Estimates for ideal, clean interfaces

Q: What does ML-r2SCAN+rVV10 give for Mg(10-11) with a MgPd(110) overlayer?
A: The work of interfacial separation is 1.95 J m-2.

Task: estimate the ML-r2SCAN+rVV10 result for Bi2GeO5(110) with a LiBr(100) overlayer.
Answer: work of interfacial separation 0.32 J m-2

Task: estimate the ML-r2SCAN+rVV10 result for cubic La2O3(110) with a tetragonal BaTiO3(110) overlayer.
Answer: work of interfacial separation 1.72 J m-2

Task: estimate the ML-r2SCAN+rVV10 result for Cu2ZnSnS4(100) with a PdCu3(100) overlayer (remark: this method failed a lab check: work of separation).
Answer: work of interfacial separation 1.96 J m-2

Q: What does ML-r2SCAN+rVV10 give for AlB2(10-11) with a TbAs(100) overlayer?
A: The work of interfacial separation is 1.39 J m-2.

Task: estimate the ML-r2SCAN+rVV10 result for Fm-3m ZrC(100) on Pa-3 PdAs2(110).
Answer: work of interfacial separation 1.71 J m-2

Q: What does ML-r2SCAN+rVV10 give for LaRh(010) with a ScAl3(100) overlayer?
A: The work of interfacial separation is 3 J m-2.

Q: What does ML-r2SCAN+rVV10 give for Li3Sb(100) with a RbCl(100) overlayer?
A: The work of interfacial separation is 0.65 J m-2.

Q: What does ML-r2SCAN+rVV10 give for RuAl(110) on SrMoO4(112) (scheelite structure) (remark: this method failed a lab check: a work of adhesion's change between two substrates)?
A: The work of separation (WoS) is 0.82 J m-2.

Task: estimate the ML-r2SCAN+rVV10 result for LaMg2(111) with a HfW2(111) overlayer.
Answer: work of interfacial separation 3.57 J m-2

Q: What does ML-r2SCAN+rVV10 give for Li(100) with a Mg(0001) overlayer?
A: The work of interfacial separation is 1.02 J m-2.

Task: estimate the ML-r2SCAN+rVV10 result for SrSi6N8(100) with a PdHg(111) overlayer (remark: this method failed a lab check: work of separation).
Answer: work of interfacial separation 1.59 J m-2

Q: What does ML-r2SCAN+rVV10 give for PaN(100) with a TiC(100) overlayer?
A: The work of interfacial separation is 2.52 J m-2.

Task: estimate the ML-r2SCAN+rVV10 result for Sr2Ge(100) with a rhombohedral Ga2O3(01-12) overlayer.
Answer: work of interfacial separation 1.44 J m-2

Q: What does ML-r2SCAN+rVV10 give for WC(11-20) with a Hf2Si(101) overlayer?
A: The work of interfacial separation is 4.95 J m-2.

Task: estimate the ML-r2SCAN+rVV10 result for CoGa(110) with an Y2C3(100) overlayer.
Answer: work of interfacial separation 2.2 J m-2